Estimated by a model fitted to DFT

Compound, Theory, Work of separation [J/m²]
LaB6 (111) [Pm-3m] on a PtCoO2 (0001) [R-3m] substrate, surrogate r2SCAN+rVV10, 5.02
Hf2Ge (101) [I4/mcm] on an YSi2 (10-10) [P6/mmm] substrate, surrogate r2SCAN+rVV10, 2.95